Values estimated by a neural network for possibly hypothetical materials

compound	space group	system	theory	remark	result
CaSiTeO6	P312	-	ML-DFT-r2SCAN	-	electronic permittivity 3.20
SbAs3Se6	P21/m	-	ML-r²SCAN+rVV10	-	mean electron mass 0.273 m_e
Ga<sub>0.5625</sub>In<sub>0.4375</sub>As/GaSb<sub>0.1875</sub>As<sub>0.8125</sub> heterostructure, (110) orientation, at the in-plane lattice constant of GaAs	-	-	ML-HSE06 + SOC	this method failed a lab check	electron barrier from the first layer into the second 0.30 eV
(100) In<sub>7</sub>Sn<sub>4</sub>Bi surface	C2/m	-	ML-DFT-r2SCAN	-	work function 4.07 eV
KBa(BCl<sub>4</sub>)<sub>3</sub>	Pna2<sub>1</sub>	-	ML-DFT-r2SCAN	-	static permittivity 5.10
P42/mbc PdSe(001) on P-3m1 Nd2O2Se(01-11)	-	-	ML-r²SCAN+rVV10	this method failed a lab check	work of separation 0.86 J/m²
high-temperature monoclinic BiPO<sub>4</sub>	-	T = 300 K	ML-DFT-r2SCAN	-	isotopically pure lattice thermal conductivity 2.83 W/(m K)
VN (100)/TiS<sub>3</sub> monolayer junction	-	-	ML-r²SCAN+rVV10	-	unrelaxed work of separation 0.79 J/m²
Ga<sub>2</sub>(Ca<sub>2</sub>H<sub>2</sub>O<sub>4</sub>)(Ca<sub>2</sub>O<sub>4</sub>)	P2<sub>1</sub>/c	-	ML-r²SCAN and r²SCAN+rVV10	-	static permittivity 10.9
Ni<sub>2</sub>Si (100) [Pnma] on MgBr<sub>2</sub> (0001) [P-3m1]	-	-	ML-r²SCAN+rVV10	this method failed a lab check	work of separation 0.43 J/m²
(010) NdCdGe<sub>2</sub> surface	Cmcm	-	ML-DFT-r2SCAN	-	work function 4.33 eV
CaRuSn	P4/nmm	-	ML-DFT-r2SCAN	-	estimated band gap 0.00 eV
(101) Pt<sub>4</sub>Ge surface	P-42<sub>1</sub>c	-	ML-DFT-r2SCAN	-	adsorption energy of H by r2SCAN -0.63 eV
K3Cu(CN)4	R3c	-	ML-DD-r²SCANH with spin-orbit coupling	-	estimated band gap 7.68 eV
CsBr (110) [Pm-3m] deposited on Ag<sub>2</sub>O (100) [Pn-3m]	-	-	ML-r²SCAN+rVV10 with HSE06 band edges	-	valence offset (film less substrate) -1.74 eV
MgTa<sub>2</sub>O<sub>6</sub> (101) [P4<sub>2</sub>/mnm] deposited on Bi<sub>2</sub>Se<sub>3</sub>O<sub>10</sub> (100) [C2/c]	-	-	ML-r²SCAN+rVV10 with HSE06 band edges	-	valence offset (film less substrate) 0.53 eV